Estimates, from a fitted model

For each compound: ML-estimated enthalpy of formation from the elements [eV/atom]; ML-estimated volume per atom [Å³]; ML-estimated bulk modulus K [GPa]; ML-estimated thermal conductivity [W/(m K)]; ML-estimated Debye temperature Θ_D [K]
Sr$_{11}$MnSi$_{3}$O$_{18}$: -3.2, 14.7, 94, 1.8, 400
CeCd$_{2}$: -0.35, 26, 53, 13, 180
ScS$_{0.81}$Se$_{0.19}$I (#62): -1.8, 29, 25.5, 2.2, 200
Ho$_{2}$O$_{2}$(SeO$_{4}$): -2.7, 12.5, 144, 3.5, 400
Er2NiV2SO8: -2.7, 12.6, 124, 1.9, 410
Zr$_{5}$P$_{3}$: -1.3, 18.4, 141, 6.0, 360
Zn$_{2}$SeO$_{5}$: -1.4, 12.9, 67, 2.7, 340
H₂PbN₂: 0.21, 12.8, 23.9, 5.4, 210
TiReO4: -2.4, 10.7, 213, 5.7, 550
ScTa$_{2}$Ge$_{3}$B: -0.64, 15.4, 171, 12, 400
Ni$_{3}$Ag: 0.09, 12.4, 154, 80, 340
Rb$_{2}$TiSn$_{3}$Br$_{12}$: -1.2, 34, 13.4, 0.34, 130
LiNSr: -0.60, 17.3, 60, 3.4, 370
Hf5Si3: -0.8, 18.2, 146, 18, 350
Ba$_{3}$MgH$_{8}$: -0.55, 15.4, 35.7, 2.8, 300
TiO(WO$_{4}$): -2.6, 14.8, 69, 3.1, 360
Y$_{2}$Zr$_{3}$Co$_{4}$Si$_{6}$Ge$_{4}$: -0.73, 16.1, 134, 15, 430
InCl$_{3}$: -1.4, 27, 13.4, 1.7, 170
PF$_{3}$: -2.4, 17.5, 5.1, 1.7, 160
CoS6O13: -1.2, 14.8, 21.2, 2.4, 280
Li$_{3}$SbSe$_{3}$: -1.0, 22, 24.9, 0.9, 220
La$_{2}$Rh$_{14}$P: -0.29, 16.1, 185, 18, 330
Eu2S3: -2.2, 22, 81, 1.9, 260
DyLuO$_{3}$: -3.9, 13.7, 161, 3.0, 390